Approximate values from a learned model for materials that may not exist (not calculations).

Calculations on Sc3Hf (Imm2) with ML-DFT (r2SCAN) yield an atomization energy per atom with SOC of 4.49 eV atom⁻¹.
With ML-r²SCAN and HSE06, we obtain for Gd₂RhO₆ (P1) an ω_LO,max of 769 cm^-1.
Calculations on Na2TmGa3Br2O12 (P21/c) with ML-DFT (r2SCAN) yield an atomization energy per atom with SOC of 4.09 eV atom⁻¹.
With ML-DFT (r2SCAN), we obtain for MgZn19Cu2Au5 (R3m) a net spin moment of 0.000 μB/atom.
Calculations on KRbMgBeTl₂F₁₂ (P4/m) with ML-DFT (r2SCAN) yield a lattice vibrational free energy at 100 K of 45.7 meV atom⁻¹.
With ML-DFT (r2SCAN), we obtain for Al14Cr14CuSn3 (P4/mmm) a percentage of solar radiation absorbed by an opaque slab of 44.7 %.
With ML-r²SCAN+U, we obtain for CuNbF₆ (C2/c) a net spin moment of 0.000 μB/atom.
Calculations on LiPd6Ge (Fm-3m) with ML-DFT (r2SCAN) yield an elastic constant C12 of 145 GPa.
With ML-r²SCAN+rVV10, we obtain for Ca₅Ag₂Bi₅ (C2/m) a formation energy per atom including spin-orbit coupling of -0.68 eV atom⁻¹.
Calculations on Pd₂GaC (R3m) with ML-DFT (r2SCAN) yield an average imaginary part of the interband relative permittivity (800–2500 nm) of 21.0.
With ML-DFT (r2SCAN), we obtain for LaCa₂Zn₄Si₄ (Immm) an absorptive part ε_2 of the complex permittivity for 633 nm light of 15.5.
Calculations on La2AlAu4Ge3 (P63/m) with ML-DFT (r2SCAN) yield an imaginary part of the interband dielectric function at 0.5 eV of 59.
With ML-HSE06+D3, we obtain for (NH₄)₇SbH₄(TeAg₆)₄ (P4̄3m) an estimated energy gap including spin-orbit interaction of 0.80 eV.
Calculations on Mg₆NiCoO₈ (P4/mmm) with ML-r²SCAN+U yield an elastic constant C33 of 310 GPa.
With ML-r²SCAN+rVV10 shifted to the HSE06 gap, we obtain for C₄H₁₂CuN₂O₆ (C2/c) an estimated E_onset − E_g of 0.095 eV.
Calculations on Zr₉Ta₄AlTc₈GeTe₁₅ (P1) with ML-DFT (r2SCAN) yield an imaginary part of the interband dielectric function at 5 eV of 11.8.